According to ML-r²SCAN shifted to the HSE06 gap, HgWTeO<sub>6</sub> [C2/c] has an Abbe value of 17.
According to ML-r²SCAN shifted to the HSE06 gap, Ca2(OH)2ClBr [Cm] has an Abbe value of 47.
At the ML-r²SCAN+rVV10 shifted to the HSE06 gap level, C16H28Br10Ir10Zn [P-1] shows an Abbe value of 8.
According to ML-r²SCAN+rVV10 shifted to the HSE06 gap, C10H24Cl4TlN4S2 [P-1] has an Abbe value of 20.
According to ML-r²SCAN+rVV10 shifted to the HSE06 gap, C<sub>13</sub>H<sub>15</sub>ClO<sub>7</sub> [P1] has an Abbe value of 27.
At the ML-r²SCAN+rVV10 shifted to the HSE06 gap level, C10H9LuFNO2 [P21] shows an Abbe value of 21.
According to ML-r²SCAN shifted to the HSE06 gap, Tm<sub>2</sub>OS<sub>2</sub> [P2<sub>1</sub>/c] has an Abbe value of 20.
At the ML-r²SCAN+rVV10 shifted to the HSE06 gap level, C<sub>17</sub>H<sub>12</sub>ClNO<sub>5</sub> [P-1] shows an Abbe value of 14.
At the ML-r²SCAN shifted to the HSE06 gap level, KSc(SO<sub>4</sub>)<sub>2</sub> [P-3m1] shows an Abbe value of 54.
At the ML-r²SCAN shifted to the HSE06 gap level, Rb<sub>2</sub>Be<sub>2</sub>Si<sub>3</sub>O<sub>9</sub> [Pnma] shows an Abbe value of 83.
According to ML-r²SCAN+rVV10 shifted to the HSE06 gap, KNCl<sub>5</sub> [C2/m] has an Abbe value of 6.2.
At the ML-r²SCAN shifted to the HSE06 gap level, Sr<sub>2</sub>Si<sub>3</sub>O<sub>8</sub> [P2<sub>1</sub>] shows an Abbe value of 74.
At the ML-r²SCAN+rVV10 shifted to the HSE06 gap level, C<sub>6</sub>H<sub>4</sub>F<sub>3</sub>O [P2<sub>1</sub>2<sub>1</sub>2<sub>1</sub>] shows an Abbe value of 30.
According to ML-r²SCAN shifted to the HSE06 gap, Gd<sub>4</sub>GeO<sub>8</sub> [Pnma] has an Abbe value of 44.
At the ML-r²SCAN+rVV10 shifted to the HSE06 gap level, Te3P8Pd4O21 [P6322] shows an Abbe value of 16.
According to ML-r²SCAN shifted to the HSE06 gap+SOC, RbK5Br6 [C2/m] has an Abbe value of 38.